At the ML-r²SCAN+rVV10 level, Cs2BiBr5 in C2 shows an estimated band gap of 3.0 eV.

At the ML-revTPSS level, orthorhombic Ba₆Bi₅ in Immm shows an estimated band gap of 0.0 eV.

According to ML-r²SCAN, the zirconium–vanadium anti-site defect pair in hexagonal Zr₃VS₆ in P6₃22 (charge: 0) has an energy to exchange two nearby atoms of 1.1 eV.

According to ML-HSE06, Rb10LiCu2Te4PSe5 in I-42m has an estimated band gap of 1.7 eV.

According to ML-r²SCAN with HSE06 band edges, a substitutional I impurity at the O site in hexagonal CaMgRh₂O₅ in P6₃/mmc (in the growth that favours it most) (remark: further charges may be stable) has a formation energy with Fermi level in mid gap of 4.0 eV.

According to ML-r²SCAN, a (110) slab of tetragonal KAuC₂ in P4/mmm (from the bulk band edges) has an ionization potential of 4.3 eV.

At the ML-HSE06 + spin-orbit coupling level, the junction between CdS₀.₈₁₂₅Se₀.₁₈₇₅ and In₀.₅Al₀.₂₅Ga₀.₂₅As, (001) orientation, at the in-plane lattice constant of InP (remark: this method failed a lab check) shows an electron barrier from the first layer into the second of 0.2 eV.

At the ML-r²SCAN level, the gallium–indium anti-site defect pair in monoclinic ordered In₀.₂₅Ga₀.₇₅N in Cm (charge: 0) shows an energy to exchange two nearby atoms of -0.5 eV.

According to an ML model of the study of adsorption in HSE06 (starting from r²SCAN's structures), a (001) slab of monoclinic La₃Pd₃Au in C2/m has an adsorption energy of NH3 by HSE06 of -0.7 eV.

According to ML-r²SCAN+rVV10, tetragonal LiNbSeS in P4₁ (remark: without LO-TO splitting) has a highest zone-center phonon of 431 cm-1.

At the ML-r²SCAN+rVV10 level, a (001) slab of tetragonal ordered LiMg₀.₅Cd₀.₅P in P-4m2 shows an ionization potential of 3.8 eV.

According to ML-r²SCAN, a (100) slab of orthorhombic Zr₃O₃N₂ in Cmcm (from the bulk band edges) has an ionization potential of 5.4 eV.